Estimates for ideal, clean interfaces

Calculations on P63/mmc Ho(0001) on P-3m1 SrMg2Bi2(0001) with surrogate r²SCAN+rVV10 (remark: this method failed a lab check: work of separation) yield an interface separation energy of 1.58 J m⁻². With surrogate r²SCAN+rVV10, we obtain for Ti<sub>8</sub>C<sub>5</sub>(01-15)/magnesium diboride (10-10) an interface separation energy of 5.03 J m⁻². With surrogate r²SCAN+rVV10, we obtain for BiTi<sub>8</sub>O<sub>7</sub>(010)/lanthanum copper oxysulfide (101) (remark: this method failed a lab check: work of separation) an interface separation energy of 1.4 J m⁻². Calculations on LaZn<sub>5</sub>(10-10)/antimony(01-15) with surrogate r²SCAN+rVV10 yield an interface separation energy of 1.61 J m⁻². Calculations on copper(111)/dinickel germanide (101) with surrogate r²SCAN+rVV10 yield an interface separation energy of 3.05 J m⁻². Calculations on SrCaGe(001)/nickel bromide (0001) with surrogate r²SCAN+rVV10 yield an interface separation energy of 0.53 J m⁻². With surrogate r²SCAN+rVV10, we obtain for hafnium diselenide (0001)/indium antimonide (110) an interface separation energy of 0.21 J m⁻². Calculations on Fm-3m Co2FeAl(110) on Fd-3m CoCr2O4(110) with surrogate r²SCAN+rVV10 (remark: this method failed a lab check: work of separation) yield an interface separation energy of 1.89 J m⁻². Calculations on Fm-3m RbI(110) on I-42d CuInSe2(101) with surrogate r²SCAN+rVV10 yield an interface separation energy of 0.41 J m⁻². With surrogate r²SCAN+rVV10, we obtain for niobium diboride (11-20)/tungsten disilicide (101) an interface separation energy of 3.14 J m⁻². With surrogate r²SCAN+rVV10, we obtain for boron arsenide (110)/SrCaSi(100) an interface separation energy of 0.94 J m⁻². With surrogate r²SCAN+rVV10, we obtain for sodium(110)/gold(111) an interface separation energy of 1.67 J m⁻². Calculations on P6/mmm HfB2(0001) on I4/mmm TiH2(112) with surrogate r²SCAN+rVV10 yield an interface separation energy of 3.35 J m⁻². Calculations on Cmcm Zr3AlN(001) on P63/mmc Be(0001) with surrogate r²SCAN+rVV10 yield an interface separation energy of 3.1 J m⁻². With surrogate r²SCAN+rVV10, we obtain for nickel monoaluminide (111)/1T'-MoTe<sub>2</sub>(001) an interface separation energy of 1.26 J m⁻². Calculations on Sb<sub>2</sub>Te(0001)/tetrairon nitride (100) with surrogate r²SCAN+rVV10 yield an interface separation energy of 2.04 J m⁻². Calculations on tantalum diantimonide (10-1)/β-W(111) with surrogate r²SCAN+rVV10 yield an interface separation energy of 3.05 J m⁻². Calculations on antimony telluride (0001)/tetragonal germanium dioxide (100) with surrogate r²SCAN+rVV10 yield an interface separation energy of 0.24 J m⁻². With surrogate r²SCAN+rVV10, we obtain for iron(110)/molybdenum trioxide (100) (remark: this method failed a lab check: work of separation) an interface separation energy of 1.96 J m⁻². Calculations on SrBi<sub>2</sub>O<sub>4</sub>(100)/OsAl<sub>2</sub>(001) with surrogate r²SCAN+rVV10 yield an interface separation energy of 1.02 J m⁻². With surrogate r²SCAN+rVV10, we obtain for silver subfluoride (10-10)/barium zinc fluoride (010) (remark: this method failed a lab check: work of separation) an interface separation energy of 0.57 J m⁻². With surrogate r²SCAN+rVV10, we obtain for I41/amd WB(001) on P4/nmm BaHI(001) (remark: this method failed a lab check: work of separation) an interface separation energy of 0.33 J m⁻². With surrogate r²SCAN+rVV10, we obtain for Cu<sub>2</sub>SnTe<sub>3</sub>(010)/tungsten disilicide (001) an interface separation energy of 1.09 J m⁻². With surrogate r²SCAN+rVV10, we obtain for C2/m Nb6C5(021) on R-3m Sb(01-15) an interface separation energy of 1.49 J m⁻².